- In0.9375Al0.0625As0.75P0.25/Al0.375Ga0.625As0.375Sb0.625, pseudomorphic on InP(001): ML-HSE06 + SOC (remark: this method failed a lab check) CBM of the second layer relative to the first layer 0.88 eV
- TiTaNb (space group Fmm2): ML-r²SCAN ħω_p 5.32 eV
- (101) CaYSn2Bi2Pd4 surface (space group I4/mmm): ML-r²SCAN E_vac − E_F 4.01 eV
- (100) Co3Zn3C surface (space group Fd-3m): ML-r²SCAN E_vac − E_F 4.41 eV
- Sc8CoCu3 (space group P4/mmm): ML-r²SCAN shear modulus G 43.8 GPa
- monolayer HfSe2 on Cu(110): ML-r2SCAN+rVV10 unrelaxed separation energy per unit area 1.00 J m⁻²
- cerium(111) in contact with calcium fluoride (111) (fluorite type): ML-r2SCAN+rVV10 with HSE06 band edges n-type SBH 2.20 eV
- K2Li2Ta3WO12 (space group C2): ML-r²SCAN intrinsic resistivity at 300 K 56 μΩ cm
- KBiTe2O8 (space group C2/c): ML-HSE06 ε_∞ 3.90
- TiNb3O6(10-11) grown on Ga7Te10(01-12): ML-r2SCAN+rVV10 (remark: this method failed a lab check) interfacial work of separation 0.84 J m⁻²
- GdNbO3 (space group P21): ML-r²SCAN estimated E_gap 1.57 eV
- La3Mo4O16F (space group P-1), Sr atom occupying a La lattice site, optimal growth conditions for forming the defect: ML-r2SCAN with HSE06 band edges (remark: further charges may be stable) defect formation enthalpy with the Fermi energy at midgap 0.74 eV
- Pb2TmSbO6 (space group C2/c), 300 K: ML-r²SCAN κ_L (isotopically pure) 1.41 W m-1 K-1
- (01-13) Fr2Ag surface (space group P-3m1): ML-r2SCAN+rVV10 E_vac − E_F 1.95 eV
- largely disordered CdRh/a-HfSiO4: ML-r²SCAN (remark: a learned potential made the glass) unrelaxed interfacial separation energy per unit area 0.91 J m⁻²
- glassy (Ta2O5)0.242(SrO)0.435(SiO2)0.323: ML-r2SCAN+rVV10 (remark: a learned potential made the glass) ΔE_f -3.17 eV/atom